Compound; Space group; Theory; ν
orthorhombic Ga2N4Rh5; Cmce, no. 64; ML-r2SCAN+rVV10; 0.34
hexagonal SSeW; P-6m2, no. 187; ML-r2SCAN+rVV10; 0.21